Learned estimates of DFT results for materials that may not exist (not simulated directly)

ML-r²SCAN run on CoRh₆Ir₅ (Immm) finished: formation energy = 0.01 eV atom⁻¹
ML-r2SCAN+rVV10 run on WS₂ monolayer/Ag(110) finished: rigid work of separation = 0.70 J m-2
ML-r²SCAN run on crystalline TaAl on a-ZrO₂ (remark: a learned potential made the glass; this method failed a lab check) finished: Φm,eff = 3.73 eV
ML-HSE06 with spin–orbit coupling run on interface of In₀.₁₈₇₅Al₀.₆₂₅Ga₀.₁₈₇₅As₀.₂₅Sb₀.₇₅ with InₓAl₁₋ₓAs (x = 0.5) on GaSb(001) (remark: this method failed a lab check) finished: conduction band offset ΔEc (positive if lower in the first layer) = -0.64 eV
ML-r2SCAN+rVV10 run on CuZn(110)/YAlO₃(001) (orthorhombic perovskite structure) interface (remark: this method failed a lab check) finished: work of separation = 1.17 J m-2
an ML model of the study of adsorption in HSE06 (starting from r2SCAN+rVV10's structures) run on (110) KCoP₂O₇ surface (P2₁/c) finished: hydrogen adsorption energy calculated with the HSE06 hybrid functional = -1.31 eV
ML-r2SCAN+rVV10 run on Gd2Os (Fm-3m) finished: incompressibility = 81 GPa
ML-r²SCAN run on NbNi₁₂Sb₃ (Pmm2) finished: shear modulus = 66 GPa
ML-r2SCAN+rVV10 with HSE06 band edges run on Li₂₁V₇Te₂₈P₄S₃ (P4̄3m), W-on-vanadium substitution, growth conditions most conducive to defect formation (remark: further charges may be stable) finished: defect formation enthalpy with the Fermi energy at midgap = 1.17 eV
ML-r2SCAN+rVV10 run on CuGaS₂(110) covered by BeS(110) (remark: this method failed a lab check) finished: work of separation = 0.83 J m-2
ML-r2SCAN+rVV10 run on Ba4As2Te (Fd-3m) (remark: without LO-TO splitting) finished: top zone-centre optical mode = 158 1/cm
ML-r²SCAN run on Pt3Re (Fm-3m) finished: incompressibility = 308 GPa
ML-r²SCAN run on (101) Be₂SiSe₄ surface (I4̄2m) finished: VBM depth below vacuum = 6.17 eV
ML-r²SCAN run on CsGdSO₄ (I4̄) finished: hole effective mass = 6.6 m₀
ML-r²SCAN run on (0001) Y₃Mg₂In surface (P3̄m1) finished: work function Φ = 3.14 eV
ML-r²SCAN run on BaLaBeO₃F (P1̄) finished: predicted bandgap energy = 4.44 eV
ML-r2SCAN+rVV10 run on Li₃CoFeS₄ (Cm), interchange of one Co atom and one Fe atom, charge: 0 finished: energy required to interchange two atoms on nearby lattice sites = 0.02 eV
ML-r²SCAN run on Li₂CaLuMgAlN₄ (Pc) finished: clamped-ion permittivity ε∞ computed with the r2SCAN functional = 5.31
ML-r2SCAN with hybrid band edges run on a-Mg₀.₇B₀.₃O₁.₁₅/GaN stack (remark: a learned potential made the glass; this method failed a lab check) finished: electron tunneling barrier = 2.18 eV
ML-r2SCAN+U run on RbFe₂Mn₃(P₂O₇)₂Cl (C2/c) finished: shear modulus = 35.6 GPa
ML-r2SCAN+rVV10 run on KTi₂GaBi₂O₉ (C2/m) finished: incompressibility = 85 GPa
ML-r²SCAN run on (010) Sc₂CoSi₂ surface (C2/m) finished: work function Φ = 4.05 eV
ML-r²SCAN run on Ru2Pd3Ga5 (Ibam) finished: formation energy = -0.50 eV atom⁻¹
ML-r²SCAN run on SrSiSeO₆ (P312), neutral Sr vacancy, at the Sr-rich extreme finished: E_form = 12.50 eV
ML-r²SCAN run on LaGe contact to AlN(0001) finished: areal energy density of the interface = 1.69 J m-2
ML-r²SCAN run on Fe₂NiSi₆ (Immm) finished: incompressibility = 185 GPa
ML-r2SCAN+rVV10 run on Sc₂GeS₅ (P6₃/mmc) finished: hole effective mass = 1.18 m₀
ML-r²SCAN run on VNi₂ contact to CdSe(101̄0) finished: areal energy density of the interface = 1.10 J m-2
ML-r²SCAN run on O in the Al matrix (T = 800 K) finished: segregation free energy at grain boundaries (ΔF_seg) = -0.30 eV
ML-r2SCAN+rVV10 run on CaZn₂As₂(101̄1) covered by PdS(110) (remark: this method failed a lab check) finished: work of separation = 0.85 J m-2
ML-r2SCAN+rVV10 with HSE06 band edges run on CdTe(100) covered by BaPd(010) (remark: this method failed a lab check) finished: n-type barrier height = 0.07 eV
ML-r2SCAN+rVV10 with HSE06 band edges run on Ga₂AsP(100) [zincblende (110)] covered by YGe(111) (remark: this method failed a lab check) finished: n-type barrier height = 1.04 eV